Estimates for ideal, clean interfaces

Compound  Theory  Remark  Work of separation [J/m²]
C2/m TaSb2(001) on P-4m2 AlInAs2(112) [zincblende (110)]  surrogate r2SCAN+rVV10  this method failed a lab check: work of separation  1.74
Ho (10-10) [P6_3/mmc]/TbHg (110) [Pm-3m] junction  surrogate r2SCAN+rVV10  -  2.29
HfSi (001) [Pnma]/Ag3PSe4 (110) [Pmn2_1] junction  surrogate r2SCAN+rVV10  this method failed a lab check: work of separation  1.5
Bi (01-15) [R-3m]/CdS (100) [F-43m] junction  surrogate r2SCAN+rVV10  this method failed a lab check: work of separation  0.36
VN (100) [Fm-3m]/MoP (10-11) [P-6m2] junction  surrogate r2SCAN+rVV10  -  2.32
Nb6C5 (11-1) [C2/m]/Mo2C (101) [Pbcn] junction  surrogate r2SCAN+rVV10  -  4.18
Pd(001) on CaCO3(10−14) (calcite structure)  surrogate r2SCAN+rVV10  this method failed a lab check: a work of adhesion's change between two substrates  0.77
K (110)/ζ-Fe2N-type Mo2C (101)  surrogate r2SCAN+rVV10  this method has passed no lab check, and failed one on pairs that react  1.03
Fm-3m Au(100) on Fm-3m Al(111)  surrogate r2SCAN+rVV10  -  2.78
TlCl (110) [Pm-3m]/AgLaOS (001) [P4/nmm] junction  surrogate r2SCAN+rVV10  -  0.83
Ta4N5 (001) [I4/m]/Fe (111) [Im-3m] junction  surrogate r2SCAN+rVV10  -  2.9
RuAl (110) [Pm-3m]/NiFe2O4 (100) [Imma] [spinel (110)] junction  surrogate r2SCAN+rVV10  this method failed a lab check: work of separation  2.17
Ti5Te4 (110) [I4/m]/WO3 (001) [P4/nmm] junction  surrogate r2SCAN+rVV10  this method failed a lab check: work of separation  0.79
P-1 Nb2Se9(001) on Fd-3m ZnGa2O4(100)  surrogate r2SCAN+rVV10  -  0.71
Sr(001) on VB(111) (CrB structure)  surrogate r2SCAN+rVV10  this method has passed no lab check, and failed one on pairs that react  2.01
Ru5Si3 (110) [Pbam]/NbN (10-11) [P-6m2] junction  surrogate r2SCAN+rVV10  -  4.68
Pnma NiSi(111) on P63/mmc Cr2AlC(0001)  surrogate r2SCAN+rVV10  -  4.99
Nb5Ge3 (110) [I4/mcm]/LaPb3 (100) [Pm-3m] junction  surrogate r2SCAN+rVV10  -  2.23
Si3N4 (0001) [P6_3/m]/SrMg2As2 (0001) [P-3m1] junction  surrogate r2SCAN+rVV10  -  2.52
BaAg5 (0001) [P6/mmm]/NiSi2 (111) [Fm-3m] junction  surrogate r2SCAN+rVV10  -  1.89
Cmcm HfSi2(021) on Fm-3m Ir(100)  surrogate r2SCAN+rVV10  -  5.17
Fddd TiSi2(010) on C2/m In2Ge2O7(010)  surrogate r2SCAN+rVV10  this method failed a lab check: work of separation  2.11
Ti2AlC (0001) [P6_3/mmc]/Tl (0001) [P6_3/mmc] junction  surrogate r2SCAN+rVV10  -  2.41
MgPd (110) [Pm-3m]/Sr2Nb2O7 (010) [Cmc2_1] junction  surrogate r2SCAN+rVV10  this method failed a lab check: work of separation  0.96
Fm-3m CeO2(110) on Fm-3m K2Pt(110)  surrogate r2SCAN+rVV10  -  1.22
CuZn (110)/niobium monoxide-type NbO (110)  surrogate r2SCAN+rVV10  this method has passed no lab check, and failed one on pairs that react  2.44
NbN (10-10) [P-6m2]/TaN (10-11) [P-62m] junction  surrogate r2SCAN+rVV10  -  2.08
Na (110)/FeB-type TiSi (210)  surrogate r2SCAN+rVV10  this method has passed no lab check, and failed one on pairs that react  1.11
Na (110) [Im-3m]/SrSn (001) [Cmcm] junction  surrogate r2SCAN+rVV10  -  0.72
MnPt (001) [P4/mmm]/MoSi2 (001) [I4/mmm] junction  surrogate r2SCAN+rVV10  -  3.55
NbGe2 (10-10) [P6_222]/Sr2Ta2O7 (010) [Cmcm] junction  surrogate r2SCAN+rVV10  this method failed a lab check: work of separation  1.08
LiZn (110) [Fd-3m]/Co (110) [Fm-3m] junction  surrogate r2SCAN+rVV10  -  3.11